Estimates, from a fitted model

Table. ML-estimated band gap [eV].
K₆Te₂PdO₁₀ 2.04
CuAuBr4 1.40
Eu₂ZnGe₁.₈₄Ti₀.₁₆S₆O 2.26
Ag6.8Cu1.2SnSe6 0.77
Na₁₁La₁₂Tm₃O₂₈ (space group P4/mbm) 4.99
NiHf2(SN)2 1.10
NaNi₃AsP₂Se₉ 1.12
NaCd4Ga5Se9.6Te2.4 2.07